# Predictions of a model fitted to DFT for materials that may not exist

With an ML model of a dielectric-dependent hybrid with spin–orbit coupling, we obtain for YInO3/BiLuO3 on PbHf0.25Ti0.75O3(001) (remark: this method failed a lab check) a conduction band offset Ec(BiLuO3) − Ec(YInO3) of -0.36 eV.
With an ML model of a dielectric-dependent hybrid with spin–orbit coupling, we obtain for the NaNbO3/La0.5Y0.5ScO3 interface on BaZr0.5Ti0.5O3(001) (remark: this method failed a lab check) a conduction band offset Ec(La0.5Y0.5ScO3) − Ec(NaNbO3) of 2.90 eV.
With ML-r2SCAN, we obtain for the (100) surface plane of AlBCeO5 (space group C2/c) (from the bulk band edges) a VBM depth below vacuum of 6.92 eV.
Calculations on N3Th2 (space group C2/m) with ML-r2SCAN yield an isotope-pure κph at T = 300 K, averaged over directions (BTE, r2SCAN) of 3.9 W/m-K.
With ML-r2SCAN, we obtain for ScTeAs2SeS3 (space group P1) (remark: without LO-TO splitting) a highest optical phonon frequency at Γ of 363 cm⁻¹.
Calculations on CuO7V2Zn (space group I4_1/acd) with ML-r2SCAN yield an electron effective mass m* of 11.5 m₀.
Calculations on CoFeRh4Se8 (space group F-43m) with ML-r2SCAN yield a hole effective mass of 1.80 m₀.
Calculations on I4/mcm TlInTe2(110) on R-3c Al2O3(01-12) with ML-r2SCAN+rVV10 (remark: this method failed a lab check) yield an interfacial work of separation of 0.38 J/m².
With ML-r2SCAN+rVV10, we obtain for a MgI2 (0001) (P-3m1)/GaN (10-10) (P6_3mc) junction, coincidence cell 2 (remark: this method failed a lab check) an interfacial work of separation of 0.31 J/m².
With ML-r2SCAN, we obtain for the (001) surface plane of BaGaO3ScSnSr (space group P4/nmm) a specific surface energy of 0.59 J/m².
Calculations on BaGe2HfO7 (space group C2) with ML-HSE06 yield an estimated energy gap of 5.57 eV.
Calculations on the (31-1) surface plane of BiGa5GeSb3 (space group Cm) with ML-r2SCAN yield a specific surface energy of 0.52 J/m².
With ML-r2SCAN+D3, we obtain for amorphous Ge19S45Te36 (remark: a learned potential made the glass) an estimated gap without tail states of 1.41 eV.
With ML-r2SCAN+rVV10 with HSE06 band edges, we obtain for Zr (0001) deposited on NaTaO3 (001) (orthorhombic perovskite type) a Schottky barrier height for electrons of 0.00 eV.
With ML-r2SCAN, we obtain for the (110) surface plane of CuGe2PtY (space group I-4m2) an E_ads(O) from r2SCAN of -0.99 eV.
Calculations on the (121) surface plane of Ag2AsCuSe4 (space group I-4) with ML-r2SCAN yield a specific surface energy of 0.30 J/m².
Calculations on In on Cd's site in CdSiSb2 (space group I-42d) (in the growth that favours it most) with ML-r2SCAN+rVV10 with HSE06 band edges (remark: further charges may be stable) yield an E_form (EF at midgap) of 0.48 eV.
Calculations on the (210) surface plane of B2Ti3 (space group P4/mbm) with ML-r2SCAN yield an E_vac − EF of 3.93 eV.
Calculations on C (111) (Fd-3m) covered by CaCd2P2 (0001) (P-3m1) with ML-r2SCAN+rVV10 with HSE06 band edges yield a valence band offset Ev(CaCd2P2) − Ev(C) of 0.65 eV.
With ML-r2SCAN, we obtain for Bi7F5In2O17S3 (space group R3) a hole effective mass of 4.9 m₀.
With ML-r2SCAN+rVV10, we obtain for 94.7SiO2–5.3B2O3 glass (mol%) (remark: a learned potential made the glass) a Young's modulus (Y) of 60 GPa.
Calculations on the GaN–amorphous Y0.5Zr0.5O1.5N0.17 interface with ML-r2SCAN with hybrid band edges (remark: a learned potential made the glass; this method failed a lab check) yield a conduction band discontinuity (Y0.5Zr0.5O1.5N0.17 minus GaN) of 1.29 eV.
With ML-r2SCAN+U, we obtain for NaMnNbO3 (space group P3m1) an estimated energy gap of 0.90 eV.
Calculations on a silicon-on-boron substitution (Si_B) in boron nitride (space group P6_3/mmc) with ML-PBE0 (remark: further charges may be stable) yield an E(+/0) - E_VBM of 3.28 eV.